Surrogate-model predictions

According to ML-estimated r2SCAN+rVV10, rhombohedral Fe<sub>2</sub>O<sub>3</sub> (10-11)/cubic YN (100) has a work of separation of 1.9 J/m².
According to ML-estimated r2SCAN+rVV10, cubic Mo<sub>3</sub>Ge (100)/tetragonal MoO<sub>2</sub> (100) has a work of separation of 2.8 J/m².
According to ML-estimated r2SCAN+rVV10, cubic Pt (111)/cubic LaCd (110) has a work of separation of 4 J/m².
According to ML-estimated r2SCAN+rVV10, rhombohedral NaYS<sub>2</sub> (0001)/trigonal SrMg<sub>2</sub>Sb<sub>2</sub> (0001) has a work of separation of 0.5 J/m².
At the ML-estimated r2SCAN+rVV10 level, cubic PrB<sub>6</sub> (111)/orthorhombic SrSn (001) shows a work of separation of 0.9 J/m².
At the ML-estimated r2SCAN+rVV10 level, Fm-3m Xe(110) on P2/c ScTaO4(110) shows a work of separation of 0.2 J/m².
At the ML-estimated r2SCAN+rVV10 level, orthorhombic Pd<sub>3</sub>Te<sub>2</sub> (010)/cubic Cu (111) shows a work of separation of 2.2 J/m².
At the ML-estimated r2SCAN+rVV10 level, cubic VRh<sub>3</sub> (100)/cubic TiN (100) shows a work of separation of 3.1 J/m².
At the ML-estimated r2SCAN+rVV10 level, cubic LaRu<sub>2</sub> (111)/hexagonal HfB<sub>2</sub> (0001) shows a work of separation of 4.8 J/m².
According to ML-estimated r2SCAN+rVV10, cubic ZrO<sub>2</sub> (110)/cubic MnS (100) has a work of separation of 1.5 J/m².
At the ML-estimated r2SCAN+rVV10 level, hexagonal WN (0001)/tetragonal SrAu<sub>2</sub>O<sub>4</sub> (110) (remark: this method failed a lab check: work of separation) shows a work of separation of 4.7 J/m².
At the ML-estimated r2SCAN+rVV10 level, R-3m Y2C(0001) on P63/mmc AlTi4N3(0001) shows a work of separation of 3 J/m².
At the ML-estimated r2SCAN+rVV10 level, orthorhombic K<sub>2</sub>PtS<sub>2</sub> (011)/tetragonal Bi<sub>2</sub>O<sub>2</sub>Se (101) shows a work of separation of 0.5 J/m².
At the ML-estimated r2SCAN+rVV10 level, a W (110)/MgSiN<sub>2</sub> (100) stack (remark: this method failed its lab check) shows a work of separation of 2.6 J/m².
According to ML-estimated r2SCAN+rVV10, orthorhombic Y<sub>3</sub>Ge<sub>5</sub> (001)/hexagonal MoN (10-10) has a work of separation of 2.5 J/m².
At the ML-estimated r2SCAN+rVV10 level, cubic Al (111)/orthorhombic K<sub>2</sub>Se<sub>3</sub> (110) (remark: this method failed a lab check: work of separation) shows a work of separation of 0.9 J/m².
At the ML-estimated r2SCAN+rVV10 level, cubic Nb<sub>3</sub>Pt (110)/trigonal SiO<sub>2</sub> (10-10) (remark: this method failed a lab check: work of separation) shows a work of separation of 3.3 J/m².
According to ML-estimated r2SCAN+rVV10, a Ce (001)/Ti-terminated Ti<sub>2</sub>SC (0001) stack (remark: this method has passed no lab check, and failed one on pairs that react) has a work of separation of 2.8 J/m².
According to ML-estimated r2SCAN+rVV10, rhombohedral Bi (0001)/trigonal Ti<sub>3</sub>O (0001) has a work of separation of 1.6 J/m².
According to ML-estimated r2SCAN+rVV10, tetragonal BaNb<sub>4</sub>O<sub>6</sub> (100)/cubic NbO (100) has a work of separation of 5.1 J/m².
At the ML-estimated r2SCAN+rVV10 level, tetragonal Ti<sub>5</sub>Se<sub>4</sub> (100)/cubic ZnSe (110) (remark: this method failed a lab check: work of separation) shows a work of separation of 0.3 J/m².
At the ML-estimated r2SCAN+rVV10 level, orthorhombic BaI<sub>2</sub> (101)/rhombohedral MgPdF<sub>6</sub> (01-12) shows a work of separation of 0.7 J/m².
At the ML-estimated r2SCAN+rVV10 level, a Pd (001)/V<sub>2</sub>C (110) stack (remark: this method has passed no lab check, and failed one on pairs that react) shows a work of separation of 4.6 J/m².
At the ML-estimated r2SCAN+rVV10 level, F-43m ScNiSb(110) on I-4 ZnIn2Te4(100) shows a work of separation of 1.2 J/m².
At the ML-estimated r2SCAN+rVV10 level, Pnma BaCu2S2(001) on Pnma MoO3(100) shows a work of separation of 0.9 J/m².
According to ML-estimated r2SCAN+rVV10, Ga(010) on Mo2C(110) (ζ-Fe2N structure) (remark: this method has passed no lab check, and failed one on pairs that react) has a work of separation of 3.4 J/m².
At the ML-estimated r2SCAN+rVV10 level, a Be (0001)/PbO (001) stack (remark: this method failed a lab check: a work of adhesion's change between two substrates) shows a work of separation of 0.4 J/m².
According to ML-estimated r2SCAN+rVV10, P63/mmc Zn(0001) on Pnma Sr2Sn(100) (remark: this method failed a lab check: work of separation) has a work of separation of 1.1 J/m².
At the ML-estimated r2SCAN+rVV10 level, a Ca (111)/Ti-terminated Ti<sub>2</sub>SC (0001) stack (remark: this method has passed no lab check, and failed one on pairs that react) shows a work of separation of 2.1 J/m².
According to ML-estimated r2SCAN+rVV10, orthorhombic FeB (110)/cubic InP (100) (remark: this method failed a lab check: work of separation) has a work of separation of 1.8 J/m².
According to ML-estimated r2SCAN+rVV10, P63/mmc RhTe(10-10) on Pnma HfSi(001) has a work of separation of 1.9 J/m².
At the ML-estimated r2SCAN+rVV10 level, cubic Ca (111)/monoclinic Ti<sub>8</sub>Se<sub>3</sub> (001) shows a work of separation of 1.7 J/m².